- rhombohedral MnPtSb₆ (R3), (101̄1) slab: ML-r²SCAN work function 4.57 eV
- β-Al₀.₅In₀.₂₅Ga₁.₂₅O₃/β-AlIn₀.₅Ga₀.₅O₃ interface, (010) orientation, at the in-plane lattice constant of β-Ga₂O₃: an ML model of a dielectric-dependent hybrid+SOC (remark: this method failed a lab check) hole barrier from the first layer into the second 0.14 eV
- trigonal LiBaCu₂Sb₂ (P3̄m1): ML-r²SCAN resistivity at 300 K 27.6 μΩ cm
- 1L HfS₂ contacted by Zn (101̄0): ML-r2SCAN+rVV10 with HSE06 band edges (remark: this method failed a lab check) electron barrier 0.29 eV
- HfSe₃ (001)/V₆Si₅ (010): ML-r2SCAN+rVV10 (remark: this method failed a lab check) work of separation 1.35 J/m²
- Ag₃PO₄ (110)/Ge (110), lattice match 2: ML-r2SCAN+rVV10 with HSE06 band edges valence offset (film less substrate) -1.62 eV
- orthorhombic Ag₂SiS₃ (Cmc2₁), Ag_Si: ML-HSE (remark: further charges may be stable) transition level above valence band (0/-1) 0.62 eV
- Co (0001) on a β-NaFeO2-structured LiGaO₂ (100) substrate: ML-r2SCAN+rVV10 with HSE06 band edges electron barrier 1.72 eV
- cubic Rb₄ZrU₂TiO₁₂ (Fm3̄m): ML-HSE predicted band gap 3.52 eV
- 4H-SiC (0001̄)/ScNi interface: ML-r2SCAN with HSE06 band edges (remark: this method failed a lab check) electron barrier 1.35 eV
- a-(La₂O₃)₀.₅₂₂(Ta₂O₅)₀.₂₄₈(GeO₂)₀.₂₃: ML-r²SCAN (remark: a learned potential made the glass) predicted gap with tail states 4.09 eV
- triclinic Y₅Hf₄Al₂Ni (P1): ML-r²SCAN plasma frequency 1.63 eV
- BaMoO₃ (100)/PbTi₃O₇ (100): ML-r2SCAN+rVV10 (remark: this method failed a lab check) work of separation 1.65 J/m²
- a-SiO₂/(Na,Ba)Ox/a-HfO₂ (Na:Ba = 75:25 in the interlayer): ML-r²SCAN (remark: a learned potential made the glass; this method failed a lab check; the HfO2 is largely crystalline) threshold shift -1.575 V
- tetragonal Zr₃TiTe₂ (P4mm), (001) slab: ML-r²SCAN work function 3.98 eV
- 1L TiS₃ contacted by TaN (110): ML-r2SCAN+rVV10 with HSE06 band edges (remark: this method failed a lab check) electron barrier -0.03 eV
- β-(Al₀.₂₅Ga₀.₇₅)₂O₃/β-Al₁.₂₅In₀.₂₅Ga₀.₅O₃ interface, (010) orientation, at the in-plane lattice constant of β-Al₀.₇₅Ga₁.₂₅O₃: an ML model of a dielectric-dependent hybrid+SOC (remark: this method failed a lab check) electron barrier from the first layer into the second 0.23 eV
- cubic K₃Li₃V₂O₈ (P4̄3m): ML-r2SCAN+rVV10 mean electron effective mass 9.6 electron masses
- monoclinic Co₃₂Si₁₅C (Cm): ML-r²SCAN bulk modulus 236 GPa
- monoclinic Ca₂NbN₃ (C2/c), Ca and Nb on each other's sites, charge: 0: ML-r²SCAN energy to exchange two nearby atoms 2.14 eV
- triclinic Na₂HPO₄·H₂O (P1̄): ML-r²SCAN formation energy -1.83 eV per atom
- CuBO2 (I-42d), interstitial H: ML-DD-RSH-CAM (remark: further charges may be stable) transition level above valence band (+1/0) 2.84 eV
- a-(Y₂O₃)₀.₆₉₅(ZrO₂)₀.₃₀₅: ML-r²SCAN (remark: a learned potential made the glass) static dielectric constant 19.5
- monoclinic Mg₂Pt₂Ge (C2/c), (421̄) slab: ML-r²SCAN work function 4.17 eV
- triclinic Ag₃(SbO₄)₂ (P1̄): ML-HSE predicted band gap 1.68 eV
- hexagonal Zn (P6₃/mmc), (112̄0) slab: ML-r²SCAN work function 4.26 eV
- BiFeTe (Pbca): ML-r²SCAN (remark: without LO-TO splitting) highest zone-center phonon frequency 203 cm⁻¹
- Hf5SrBi3 (P63/mcm): ML-r²SCAN shear modulus 44.8 GPa
- a-SiO₂/(Sr,Pm)Ox/a-HfO₂ (Sr:Pm = 75:25 in the interlayer): ML-r²SCAN (remark: a learned potential made the glass; this method failed a lab check; the HfO2 is largely crystalline) threshold shift -1.038 V
- BiLa3Te6 (Cm), La vacancy: ML-r2SCAN+rVV10 with HSE06 band edges (remark: further charges may be stable) transition level above valence band (0/-1) 0.21 eV
- AlInAs₂ (100) [zincblende (110)]/cubic LaAlO₃ (110): ML-r2SCAN+rVV10 (remark: this method failed a lab check) work of separation 1.47 J/m²
- a-(La₂O₃)₀.₃₇₉(TeO₂)₀.₆₂₁: ML-r2SCAN+rVV10 (remark: a learned potential made the glass) density 5.77 g/cm³